These calculated values have been blurred a little, so none is exact

| formula | space group | case | functional | remark | result |
|---|---|---|---|---|---|
| monoclinic HfO2 | P21/c | (Lu_Hf–Mg_Hf) defect complex | approximate DFT-HSE06 | the host may rearrange around Lu_Hf–Mg_Hf(0) | complex binding energy (neutral defects, positive means attraction) 1.03 eV |
| FOY | R-3m | Va_Y-mediated La_Y diffusion, rhombohedral, q = -3 | approximate DFT-r2SCAN | - | ΔEm for migration in the (0 0 1) plane 3.73 eV |